Predictions of a model fitted to DFT for real and hypothetical materials

MnN2O7 in P-1; ML-r2SCAN+U and HSE06; highest polar longitudinal frequency 1616 cm-1
In2NP in No. 115; ML-r2SCAN and r2SCAN+rVV10; highest polar longitudinal frequency 524 cm-1
Ag3VTe4 in No. 215; ML-r2SCAN and r2SCAN+rVV10; highest polar longitudinal frequency 254 cm-1
RbBiO2 in No. 166; ML-r2SCAN+rVV10 and r2SCAN; highest polar longitudinal frequency 490 cm-1
CaPt2S4 in No. 11; ML-r2SCAN; highest polar longitudinal frequency 432 cm-1
ZnMnIn4S8 in Cm; ML-r2SCAN+rVV10 and PBEsol+U; highest polar longitudinal frequency 368 cm-1
Rb2AlSi4O10F in No. 87; ML-r2SCAN; highest polar longitudinal frequency 1214 cm-1
CrCl2F in C2/m; ML-r2SCAN and r2SCAN+rVV10; highest polar longitudinal frequency 555 cm-1
Be4HgTe5 in P3m1; ML-r2SCAN and r2SCAN+rVV10; highest polar longitudinal frequency 535 cm-1
Tl6SeO6 in No. 148; ML-r2SCAN; highest polar longitudinal frequency 625 cm-1
Be9Cd6Te10Se5 in No. 2; ML-r2SCAN and r2SCAN+rVV10; highest polar longitudinal frequency 551 cm-1
Hf7TeO16 in P21; ML-r2SCAN and HSE06; highest polar longitudinal frequency 834 cm-1
Na3PtH5 in No. 127; ML-r2SCAN; highest polar longitudinal frequency 1973 cm-1
Sr6NbO8 in No. 225; ML-PBEsol+U; highest polar longitudinal frequency 531 cm-1
Li2Ga2Te3S in No. 216; ML-r2SCAN+rVV10 and r2SCAN; highest polar longitudinal frequency 393 cm-1
Na2AgP in No. 63; ML-r2SCAN+rVV10 and r2SCAN; highest polar longitudinal frequency 331 cm-1
RbGeBr3 (rubidium germanium bromide) in No. 33; ML-r2SCAN and r2SCAN+rVV10; highest polar longitudinal frequency 220 cm-1
Ba5SrS6 in No. 2; ML-r2SCAN+rVV10 and r2SCAN; highest polar longitudinal frequency 266 cm-1
TlLaTe2 in No. 166; ML-r2SCAN and r2SCAN+rVV10; highest polar longitudinal frequency 154 cm-1
InY5O8(OH)2 in No. 5; ML-r2SCAN; highest polar longitudinal frequency 3224 cm-1
BaCuScTe3 in Cmcm; ML-r2SCAN+rVV10 and r2SCAN; highest polar longitudinal frequency 231 cm-1
Li3PtF7 in No. 8; ML-r2SCAN; highest polar longitudinal frequency 676 cm-1
PrHo3Se6 in No. 11; ML-r2SCAN; highest polar longitudinal frequency 225 cm-1
VP2Se7 in No. 15; ML-r2SCAN+U and HSE06; highest polar longitudinal frequency 500 cm-1
Mg2OS in No. 160; ML-r2SCAN+rVV10 and r2SCAN; highest polar longitudinal frequency 627 cm-1
CaY2HfO6 in No. 146; ML-r2SCAN; highest polar longitudinal frequency 659 cm-1
Li5InF8 in C2/m; ML-r2SCAN; highest polar longitudinal frequency 621 cm-1
Al2NP in No. 122; ML-r2SCAN+rVV10 and r2SCAN; highest polar longitudinal frequency 725 cm-1
BaPd2F8 in No. 12; ML-r2SCAN and HSE06; highest polar longitudinal frequency 641 cm-1
SrAl4O8 in C2/m; ML-r2SCAN+U and HSE06; highest polar longitudinal frequency 959 cm-1
RbSrMnBr5 in No. 6; ML-r2SCAN+U and HSE06; highest polar longitudinal frequency 234 cm-1
Si10H16Li4N2O10 in P-1; ML-r2SCAN and r2SCAN+rVV10; highest polar longitudinal frequency 2573 cm-1